Please note that all values here are machine-learned estimates of the indicated method's results, not actual calculations or measurements. Some random noise has been added.

With the estimated HSE06 functional, the interstitial trapping energy for the defect in Si (Fd-3m) made by adding interstitial Sc to the GeV cluster (remark: all defects neutral) works out to 3.1 eV.
Question: For the nearest-neighbour configuration of Hf at a site normally held by Si and Br substituting for Si in silicon, what is the complex binding energy (sum of the two neutral formation energies minus that of the neutral pair) in estimated HSE06? Answer: 2.1 eV.
The total binding energy (energy released on assembling the neutral cluster from isolated neutral defects) obtained with estimated HSE06 for a cluster of two P and one Be substituted next to a vacancy in germanium is 3.4 eV.
The estimated HSE06 prediction for the neutral complex binding energy of the nearest-neighbour configuration of Mg substituting for Zn and a vacancy left by a missing Zn atom in ZnTe (F-43m) is 0.6 eV.
Estimated r2SCAN+rVV10 predicts the interfacial work of separation (both surfaces relaxed, impurity retained by the one that binds it more strongly) for the Sr(111)/V2C(111) (ζ-Fe2N structure) boundary decorated with 1.3e15 atoms/cm² of Si (remark: this method has passed no lab check, and failed one on pairs that react) to be 2.3 J/m2.
We report the estimated HSE06 defect-pair binding energy (all species neutral, positive for attraction) for MoS2 (P63/mmc) with a single Te atom replacing S sitting right next to a single Li interstitial as 0.4 eV.
For a system consisting of α-quartz SiO2 with Sn at a site normally held by Si sitting right next to a vacancy left by a missing O atom, the estimated HSE06 pair dissociation energy (energy needed to split the neutral pair into isolated neutral defects) is 1.88 eV.
